CsSr2PaS5 (Immm) was studied in ML-r2SCAN+rVV10, where its estimated band gap with spin-orbit coupling equals 1.72 eV. Sc9Al3Ga4Co12 (R-3m, no. 166) was studied in ML-r²SCAN, where its resistivity times mean free path along best axis equals 27.7 ×10⁻¹⁶ Ω m². Within ML-r²SCAN, Si3Te4 (P-43m, no. 215) is found to have a Poisson ratio of 0.326. Within ML-r2SCAN+rVV10, MgNiSb3 (Aea2, no. 41) is found to have a cohesive energy with spin-orbit coupling of 3.09 eV/atom. Within ML-PBEsol, ordered HoZr0.5Hf0.5Re3Pt (P3m1, no. 156) is found to have a Young's modulus of 218 GPa. Within ML-r²SCAN, NiAcAuZn2 (P4/nmm, no. 129) (remark: probably metallic, and in good metals electrons carry most of the heat) is found to have a minimum lattice thermal conductivity of 0.479 W/(m K). BaSn2(P2O7)F2 (Pmmn, no. 59) was studied in ML-r2SCAN+U, where its universal anisotropy index equals 1.15. SmYCd2SiPb (P-62m, no. 189) was studied in ML-r²SCAN, where its absorption of a small sphere in water (700 to 1350 nm) equals 3.78 μm²/μm³. Within ML-r²SCAN, Lu2PdGeSi (C2/m, no. 12) is found to have a hydrostatic bulk modulus of 110 GPa. NiPt2S3 (P41212, no. 92) was studied in ML-r²SCAN, where its highest phonon frequency equals 445 cm-1. A vacancy on the Al sublattice in Ag2AlBO4 (I-4, no. 82) (in the growth limit that most favours this defect) was studied in ML-r2SCAN with HSE06 band edges (remark: further charges may be stable), where its formation energy with Fermi level at valence band top (charge -1) equals 5.14 eV. P4mm BaTiO3(100) grown on P63/mmc WO2(0001) was studied in ML-r2SCAN+rVV10, where its interface dipole equals 0.57 eV. MgNpNbO6 (P21212, no. 18) was studied in ML-r2SCAN shifted to the HSE06 gap, where its refractive index at 589 nm equals 2.18. Within ML-r²SCAN, HfMg2ZnGaCo5 (P-3, no. 147) is found to have a resistivity times mean free path of 20.5 ×10⁻¹⁶ Ω m². Within ML-r2SCAN+rVV10, Mg3Ga2Se6 (R3) is found to have a bulk over shear modulus of 2.19. Li7Mn3Nb2Fe4B2O22 (P-1, no. 2) was studied in ML-r2SCAN+U, where its volume equals 9.83 Å³ per atom.